Machine-learning estimates, not calculations

compound  functional  remark  W_sep [J m⁻²]
I4/mmm In(110) on P63mc CdS(10-10)  estimated r²SCAN+rVV10  this method failed a lab check: work of separation  0.6